Learned estimates of DFT results

GeSe (001) deposited on ZnTe (100) | ML-r2SCAN+rVV10 with HSE06 band edges | barrier height for holes going from the film to the substrate -0.04 eV
Mg4Hf6Mo6Ge2C9 (C2/m), (001) surface | ML-RPBE | energy of oxygen adsorption with the revised Perdew–Burke–Ernzerhof (RPBE) functional -0.72 eV
non-crystalline Hf0.55Zr0.23Al0.22O1.54N0.23 | ML-r2SCAN with HSE06's shift (remark: a learned potential made the glass; this method failed a lab check) | estimated E_Tauc 4.16 eV
InBr (111) deposited on MgB7 (010) | ML-r2SCAN+rVV10 with HSE06 band edges | barrier height for holes going from the film to the substrate 0.35 eV
C4H5N3O5 (P-1) | ML-r2SCAN+rVV10 | B0 19.3 GPa
Rh2PdGe (Fm-3m), (311) face | ML-DFT-r2SCAN | work function φ 4.63 eV
Cu5Si2S (Pm) | ML-r2SCAN+rVV10 (remark: without LO-TO splitting) | top zone-centre optical mode 415 cm^-1
Cs2MgSn4 (Cmcm), (110) face | ML-DFT-r2SCAN | valence band maximum below the vacuum level 2.85 eV
HgSiO3 (I4/mcm) | ML-DFT-r2SCAN | me* 0.37 m0
non-crystalline Se60As26Al14 | ML-r2SCAN+rVV10 (remark: a learned potential made the glass) | mass density 4.23 g cm⁻³
UZr2Hf3 (Fddd), neutral hafnium-site vacancy, Hf-rich growth conditions | ML-DFT-r2SCAN | energy of formation 2.60 eV
Si3Ge (112) [diamond structure (110)] deposited on SnO (001) | ML-r2SCAN+rVV10 with HSE06 band edges | barrier height for holes going from the film to the substrate -0.02 eV
Mn4OsRuPd4 (Amm2) | ML-DFT-r2SCAN | enthalpy of formation -0.19 eV atom⁻¹
non-crystalline Se71Te20As9 | ML-r2SCAN+rVV10 (remark: a learned potential made the glass) | ΔE_form 0.09 eV atom⁻¹
Hg0.5Zn0.5S/Si0.5Ge0.5 heterojunction, pseudomorphic on GaAs(001) | ML-HSE06 + SOC (remark: this method failed a lab check) | barrier height for electrons going from the first layer to the second layer 0.54 eV
Ac2LaAl3S9 (P1) | ML-DFT-HSE06 | estimated Eg 3.46 eV
VSi2 on top of ZnO (0001) | ML-r2SCAN with HSE06 band edges (remark: this method failed a lab check) | Ec − EF at the interface -0.68 eV
Ta3Ti3Al5BW15 (Cmmm) | ML-DFT-r2SCAN | ħω_p 3.52 eV
KMgPdF5 (R3m) | ML-DFT-r2SCAN | me* 7.2 m0
BaCuZnPb2 (I4mm), (112) surface | ML-r2SCAN+rVV10 | surface energy σ 0.70 J m-2
Ac9SnB3O18 (Pa-3), at 300 K | ML-DFT-r2SCAN | isotopically pure lattice thermal conductivity 1.15 W/mK
Si0.125Ge0.875/Hg0.5Zn0.5S0.9375Se0.0625 heterojunction, pseudomorphic on Si0.21875Ge0.78125(110) | ML-HSE06 + SOC (remark: this method failed a lab check) | barrier height for electrons going from the first layer to the second layer -0.69 eV
ZrSiTe/monolayer ZrS2 | ML-r2SCAN+rVV10 | work per unit area to rigidly separate the interface 0.26 J m-2
Mg4Sb2Se (Pbam) | ML-r2SCAN+rVV10 | B0 42.9 GPa